Estimates, from a fitted model

# ML-estimated volume per atom [Å³]; ML-estimated formation energy [eV/at.]; ML-estimated thermal conductivity k [W/(m K)]
Hf5GaH5Cl3N is 13.81, -1.07, 4.79
LiMnBP2O11 is 12.47, -2.07, 3.56
KClF6 is 14.63, -1.24, 1.14
Cs2H3Ru3C3S4O6 is 18.33, -0.90, 1.58
KCu3F7 (potassium copper fluoride) is 12.95, -2.10, 1.81
GaHg2IN4 is 19.06, 0.24, 2.44
MnFeSbS4F is 21.4, -0.85, 1.61
H5Pd7BrNO is 11.68, -0.25, 7.1